Compound  Space group  System  Method  Remark  Result
AlSi on amorphous Al2O3  -  -  ML-r2SCAN  a learned potential made the glass  ideal work of separation with unrelaxed surfaces 2.01 J/m²
pyrochlore indium germanate  -  magnesium at the indium position  ML-DD-RSH-CAM  further charges may be stable  (-/0) acceptor level above the valence band 1.61 eV
monoclinic V3AlHg2Ag2O12  Cc, #9  -  ML-PBEsol  -  G-modulus 20.6 GPa
triclinic Co7K7O16  P1, #1  -  ML-r2SCAN+U  -  hole effective mass 25.1 m_0